Surrogate-model predictions

When a H_i-B_Al pair in θ-Al2O3 is calculated with ML-predicted DFT-HSE06, the E_b (neutral defects, energy released on pairing) is 0.62 eV.
When a Hf_In-B_In pair in c-In2O3 is calculated with estimated DFT-HSE06, the E_b ((B_In–Hf_In)^{+2} formed from B_In^{+1} + Hf_In^{+1}, energy released on pairing) is -0.04 eV.
We ran surrogate DFT-HSE06 on a Cl_i-W_Zn pair in cubic ZnSe and found that its E_b ((W_Zn–Cl_i)^{0} formed from W_Zn^{+1} + Cl_i^{-1}, energy released on pairing) is 0.86 eV.
We ran ML-predicted DFT-HSE06 on a Mn_i-Y_Ti pair in anatase TiO2 and found that its E_b ((Y_Ti–Mn_i)^{+1} formed from Y_Ti^{-1} + Mn_i^{+2}, energy released on pairing) is 0.29 eV.
When a Co_i-V_O pair in β-Ga2O3 (C2/m) is calculated with surrogate DFT-HSE06, the E_b (neutral defects, energy released on pairing) is 0.36 eV.
When Hf on Mo's site next to Se on S's site in 2H-MoS2 (P63/mmc) is calculated with ML-estimated DFT-HSE06, the E_b ((Hf_Mo–Se_S)^{-2} formed from Hf_Mo^{-2} + Se_S^{0}, energy released on pairing) is -0.01 eV.
When a S_O-C_O pair in A-type La2O3 is calculated with ML-predicted DFT-HSE06, the E_b ((C_O–S_O)^{-2} formed from C_O^{-2} + S_O^{0}, energy released on pairing) is 0.26 eV.
When Sn on C's site next to Te on C's site in C (Fd-3m) is calculated with estimated DFT-HSE06, the E_b ((Sn_C–Te_C)^{0} formed from Sn_C^{0} + Te_C^{0}, energy released on pairing) is -1.21 eV.
When a V_O-C_O pair in argutite (GeO2) is calculated with ML-predicted DFT-HSE06, the E_b ((C_O–V_O)^{+6} formed from C_O^{+4} + V_O^{+2}, energy released on pairing) is -1.52 eV.
We ran surrogate DFT-HSE06 on Lu on Hf's site next to N on O's site in HfO2 (Pca21) and found that its E_b (neutral defects, energy released on pairing) is 1.47 eV.
We ran ML-estimated DFT-HSE06 on a F_i-B_C pair in 4H-SiC (P63mc) and found that its E_b (neutral defects, energy released on pairing) is 3.18 eV.
When a Sb_Sn-Ca_Sn pair in rutile SnO2 is calculated with surrogate DFT-HSE06, the E_b (neutral defects, energy released on pairing) is 2.69 eV.
When interstitial N next to interstitial vanadium (V, which isn't a vacancy) in diamond cubic Si (Fd-3m) is calculated with estimated DFT-HSE06, the E_b ((N_i–vanadium_i)^{0} formed from N_i^{-1} + vanadium_i^{+1}, energy released on pairing) is 2.29 eV.
We ran ML-estimated DFT-HSE06 on In on Y's site next to Sn on Y's site in cubic Y2O3 (Ia-3) and found that its E_b ((In_Y–Sn_Y)^{+2} formed from In_Y^{+1} + Sn_Y^{+1}, energy released on pairing) is 0.1 eV.
When a P_W-Lu_W pair in 2H-WSe2 is calculated with estimated DFT-HSE06, the E_b (Fermi energy at the valence band edge, energy released on pairing) is 0.8 eV.
When a C_i-Se_As pair in cubic GaAs is calculated with surrogate DFT-HSE06, the E_b (Fermi energy at mid-gap, energy released on pairing) is 0.29 eV.
When a H_i-Zr_In pair in InGaZnO4 (P2/m) (an ordered alloy) is calculated with surrogate DFT-HSE06, the E_b (neutral defects, energy released on pairing) is -0.15 eV.
When an In_Mg-Ga_Mg pair in rocksalt MgO is calculated with estimated DFT-HSE06, the E_b (Fermi energy at mid-gap, energy released on pairing) is -0.42 eV.
We ran ML-predicted DFT-HSE06 on a V_Zn-Y_Zn pair in zincite (ZnO) and found that its E_b (neutral defects, energy released on pairing) is 2.74 eV.
We ran surrogate DFT-HSE06 on a Sr_Al-S_N pair in wurtzite AlN (P63mc) and found that its E_b (Fermi energy at mid-gap, energy released on pairing) is 0.56 eV.
When a Zn_Zr-C_O pair in baddeleyite (ZrO2) is calculated with estimated DFT-HSE06, the E_b ((C_O–Zn_Zr)^{+2} formed from C_O^{+4} + Zn_Zr^{-2}, energy released on pairing) is 3.7 eV.
When a Si_Ge-P_Ge pair in zincblende SiGe (an ordered alloy) is calculated with surrogate DFT-HSE06, the E_b ((P_Ge–Si_Ge)^{+1} formed from P_Ge^{+1} + Si_Ge^{0}, energy released on pairing) is -0.02 eV.
When a Si_i-B_Si pair in alpha-quartz SiO2 (P3221) is calculated with ML-estimated DFT-HSE06, the E_b ((B_Si–Si_i)^{+1} formed from B_Si^{-1} + Si_i^{+2}, energy released on pairing) is 4.31 eV.
We ran ML-DFT-HSE06 on a Mn_i-Al_Ge pair in diamond-cubic Ge and found that its E_b (neutral defects, energy released on pairing) is 1.21 eV.